Machine-learning estimates, not calculations

Q: What does surrogate HSE06 give for C in place of one Hf atom next to S at an O site in monoclinic HfO2 (space group P21/c) (remark: shallow levels aren't counted)?
A: The thermodynamic charge transition level (0/-2) from the valence band is 4.38 eV.

Q: What does ML-HSE06 give for N at a site normally held by O and Ga at a site normally held by Al side by side in α-Al2O3 (space group R-3c)?
A: The energy released by the reaction Ga_Al(-2) + N_O(-1) → Ga_Al–N_O(-3) is -0.87 eV.

Q: What does estimated HSE06 give for interstitial Li beside Si substituting for Zr in baddeleyite (ZrO2)?
A: The defect-pair binding energy for Si_Zr(-2) + Li_i(+1) → Si_Zr–Li_i(-1) is 1.26 eV.

Task: estimate the ML-predicted HSE06 result for As_C with a neighbouring V_C carrying total charge +3 in 4H-SiC.
Answer: activation energy for migration 4.83 eV

Task: estimate the ML-predicted HSE06 result for a complex of Be on the Ga sublattice and a single Cd atom replacing Ga at nearest-neighbour separation in β-Ga2O3 (remark: shallow levels aren't counted).
Answer: thermodynamic charge transition level (+1/0) from the valence band 0.62 eV

Q: What does ML-HSE06 give for a vacancy of Si next to interstitial Fe in silicon (remark: shallow levels aren't counted)?
A: The CBM-referenced depth of ε(-1/-2) is 0.04 eV.

Task: estimate the ML-HSE06 result for a single Na interstitial and Cu substituting for Ga on neighbouring sites in zinc-blende GaSb.
Answer: association energy for Cu_Ga(-1) + Na_i(+1) → Cu_Ga–Na_i(0) 0.42 eV

Task: estimate the ML-predicted HSE06 result for Na on the Ga sublattice in the first coordination shell of Ga at a site normally held by As in zinc-blende GaAs.
Answer: pair binding energy for a Fermi level at mid-gap 0.45 eV

Q: What does surrogate HSE06 give for nitrogen on the carbon site next to a Si_C substitution in C (space group Fd-3m) (remark: shallow levels aren't counted)?
A: The ε(+1/0) referenced to the valence band edge is 3.58 eV.

Task: estimate the estimated HSE06 result for one Ba atom in place of a host Ga atom paired with Hf at a site normally held by Ga at nearest-neighbour distance in wurtzite GaN (space group P63mc).
Answer: neutral complex dissociation energy 2.8 eV

Task: estimate the surrogate HSE06 result for In on B's site next to O on N's site in h-BN.
Answer: fixed-charge binding energy for In_B(-1) + O_N(0) → In_B–O_N(-1) 4.32 eV

Task: estimate the ML-HSE06 result for substitutional Si on the O sublattice diffusing with a O vacancy in the 0 charge state in rutile SnO2.
Answer: rate-limiting migration barrier 2.67 eV